Q: What does ML-DFT (r2SCAN) give for the Fe-Co compound FeCo3 (space group Pmmn)?
A: The bulk resistivity at room temperature is 4.01 micro-ohm cm.

Task: estimate the ML-DFT (r2SCAN) result for Al4 Ir3 Nb1 Si16 (space group P-43m).
Answer: bulk resistivity at room temperature 71 micro-ohm cm

Q: What does ML-DFT (r2SCAN) give for Ti4V4Mo3 (space group C2/m)?
A: The bulk resistivity at room temperature is 107 micro-ohm cm.

Task: estimate the ML-PBEsol + SOC result for B2 C2 Rh2 Th1 V1 (space group Cmmm).
Answer: bulk resistivity at room temperature 33.5 micro-ohm cm

Q: What does ML-DFT (r2SCAN) give for the europium manganese boride EuMn2B6 (space group Immm)?
A: The bulk resistivity at room temperature is 36.6 micro-ohm cm.

Q: What does ML-DFT (r2SCAN) give for the Ag-Mg-Mn compound Ag3Mg3Mn (space group Cm)?
A: The bulk resistivity at room temperature is 11.3 micro-ohm cm.

Q: What does ML-DFT-PBEsol give for Au3Sn2 (space group Fdd2)?
A: The bulk resistivity at room temperature is 28.1 micro-ohm cm.

Q: What does ML-DFT (r2SCAN) give for the tantalum selenide Ta5Se2 (space group I4/mmm)?
A: The bulk resistivity at room temperature is 57 micro-ohm cm.

Task: estimate the ML-DFT (r2SCAN) result for the Ca-La-Ga compound CaLa5Ga3 (space group P6_3/mcm).
Answer: bulk resistivity at room temperature 212 micro-ohm cm

Task: estimate the ML-DFT (r2SCAN) result for the lithium strontium silicide LiSr2Si3 (space group Fddd).
Answer: bulk resistivity at room temperature 99 micro-ohm cm

Q: What does ML-DFT (r2SCAN) give for La15Se12NO2 (space group P21)?
A: The bulk resistivity at room temperature is 97 micro-ohm cm.

Q: What does ML-DFT-PBEsol give for AlS2 (space group Pa-3)?
A: The bulk resistivity at room temperature is 36.3 micro-ohm cm.

Task: estimate the ML-DFT-PBEsol result for the zirconium copper nitride ZrCuN2 (space group R-3m).
Answer: bulk resistivity at room temperature 58 micro-ohm cm

Q: What does ML-PBEsol + SOC give for MnRuSn (space group I-4)?
A: The bulk resistivity at room temperature is 125 micro-ohm cm.

Q: What does ML-DFT-PBEsol give for the titanium iron carbide TiFe2C3 (space group Cmcm)?
A: The bulk resistivity at room temperature is 39.1 micro-ohm cm.

Q: What does ML-DFT-PBEsol give for As1 Fe2 Se3 (space group Pm)?
A: The bulk resistivity at room temperature is 60 micro-ohm cm.

Q: What does ML-DFT-PBEsol give for the Rh-Pt-Zn compound RhPtZn2 (space group Fm-3m)?
A: The bulk resistivity at room temperature is 3.03 micro-ohm cm.

Q: What does ML-DFT (r2SCAN) give for the yttrium gold silicide YAuSi3 (space group I4mm)?
A: The bulk resistivity at room temperature is 25.8 micro-ohm cm.

Task: estimate the ML-PBEsol + SOC result for the palladium hafnium telluride PdHf2Te4 (space group P3m1).
Answer: bulk resistivity at room temperature 95 micro-ohm cm

Q: What does ML-DFT-PBEsol give for the Mn-Pb-W compound MnPb3W8 (space group P6_3/mmc)?
A: The bulk resistivity at room temperature is 48 micro-ohm cm.

Task: estimate the ML-DFT (r2SCAN) result for Ge2 Mg3 N2 (space group P2_1/m).
Answer: bulk resistivity at room temperature 22.4 micro-ohm cm

Q: What does ML-DFT (r2SCAN) give for the hafnium vanadium cobalt arsenide Hf2V4CoAs2 (space group Cm)?
A: The bulk resistivity at room temperature is 78 micro-ohm cm.

Task: estimate the ML-PBEsol + SOC result for La7Co2IrRu7 (space group P3m1).
Answer: bulk resistivity at room temperature 136 micro-ohm cm

Task: estimate the ML-DFT-PBEsol result for the lanthanum aluminum germanide La4AlGe (space group F-43m).
Answer: bulk resistivity at room temperature 268 micro-ohm cm

Task: estimate the ML-DFT (r2SCAN) result for B1 Dy5 Si3 (space group P6_3/mcm).
Answer: bulk resistivity at room temperature 183 micro-ohm cm

Task: estimate the ML-DFT (r2SCAN) result for AlF (space group P-3).
Answer: bulk resistivity at room temperature 28.7 micro-ohm cm

Q: What does ML-DFT-PBEsol give for Y4Al2Cu9Pt3 (space group P1)?
A: The bulk resistivity at room temperature is 40.4 micro-ohm cm.

Task: estimate the ML-PBEsol + SOC result for the Ba-Al-Co-Sn compound Ba2Al5Co4Sn5 (space group F-43m).
Answer: bulk resistivity at room temperature 82 micro-ohm cm

Task: estimate the ML-DFT (r2SCAN) result for Hf4C3Pd (space group Pm-3m).
Answer: bulk resistivity at room temperature 27.4 micro-ohm cm

Q: What does ML-PBEsol + SOC give for MnInNiPo2 (space group P4mm)?
A: The bulk resistivity at room temperature is 66 micro-ohm cm.

Task: estimate the ML-DFT (r2SCAN) result for the yttrium scandium telluride Y3Sc9Te10 (space group P-4).
Answer: bulk resistivity at room temperature 108 micro-ohm cm

Q: What does ML-DFT (r2SCAN) give for Sc3ZnIr2 (space group P4/mmm)?
A: The bulk resistivity at room temperature is 12.0 micro-ohm cm.